Machine-learning estimates, not calculations

We ran ML-estimated r2SCAN+rVV10 on Im-3m V(100) on Im-3m Mo(110) and found that its work of separation per unit area is 4.75 J m⁻².
We ran ML-estimated r2SCAN+rVV10 on PdHg(110) on a RbAu(110) substrate (remark: this method failed a lab check: work of separation) and found that its work of separation per unit area is 1.02 J m⁻².
We ran ML-estimated r2SCAN+rVV10 on MgF₂(101) covered by La(111) (remark: this method failed a lab check: a work of adhesion's change between two substrates) and found that its interface separation energy is 0.73 J m⁻².
When cubic C(111) on a Ca₃GeO(011) substrate is calculated with ML-estimated r2SCAN+rVV10, the work of separation per unit area is 3.34 J m⁻².
When NiGe(101) on a TiGe₂(001) substrate is calculated with ML-estimated r2SCAN+rVV10, the work of separation per unit area is 2.71 J m⁻².
When LiCl(110) covered by Na(110) is calculated with ML-estimated r2SCAN+rVV10 (remark: this method failed a lab check: a work of adhesion's change between two substrates), the interface separation energy is 0.3 J m⁻².
When rutile-structured GeO₂(101) covered by NiAl(110) is calculated with ML-estimated r2SCAN+rVV10 (remark: this method failed a lab check: a work of adhesion's change between two substrates), the interface separation energy is 2.22 J m⁻².
We ran ML-estimated r2SCAN+rVV10 on CuAl(10-1) on a Hf₅Te₄(110) substrate and found that its work of separation per unit area is 1.36 J m⁻².